1. Hf2CoP [P21/m]: ML-r2SCAN meta-GGA bulk modulus B 173 GPa
2. Ca4ZnIn2HgS9 [P-3m1]: ML-r2SCAN, quasi-harmonic to first order r2SCAN-calculated average linear thermal expansivity at T = 300 K 12.7 ppm/°C
3. SrAu2O4(112) [I4_1/a] covered by As2Te3(201) [C2/m], fit 2: ML-r2SCAN+rVV10 (remark: this method failed a lab check) W_sep 1.50 J/m^2
4. Dy31SbO48 [R3]: ML-r2SCAN meta-GGA bulk modulus B 152 GPa
5. (110) Cu2CdO3 surface [Pmmn]: an ML model of the study of adsorption in HSE06+D4 (starting from r2SCAN's structures) adsorption energy E_ads of OH calculated using HSE06 with the D4 dispersion correction 0.75 eV
6. Al17.2Si16.5Ta2.2O64.2 glass: an ML model of a learned potential density (d) 2.82 g/cm^3
7. Zn2WO4 [C2/c], Li on Zn's site: ML-HSE06 hybrid DFT (remark: further charges may be stable) E(0/−1) - E_VBM 0.79 eV
8. PH4Al4F12 [I-43m]: ML-r2SCAN meta-GGA estimated energy band gap 1.46 eV
9. Al2Si2O7 [P-1]: ML-r2SCAN meta-GGA ΔEf -3.10 eV per atom
10. Si17.9B14.9Bi3.6O63.6 glass: ML-r2SCAN+rVV10 (remark: a learned potential made the glass) energy of formation -2.66 eV per atom
11. monolayer GeS on TiN(110): ML-r2SCAN+rVV10 with HSE06 band edges (remark: this method failed a lab check) barrier height ΦBn 1.23 eV
12. InGaP (50% In)/In0.5Ga0.5As0.3125P0.6875 interface on GaP(001): ML-HSE06 + spin-orbit coupling (remark: this method failed a lab check) CBM of In0.5Ga0.5As0.3125P0.6875 relative to In0.5Ga0.5P -0.09 eV